Estimated by a model fitted to DFT

compound  system  method  remark  (7+/5+) transition level below the conduction band [eV]
m-HfO2  I(O)-Si(Hf) pair  surrogate DFT-HSE06  shallow levels aren't counted  5.46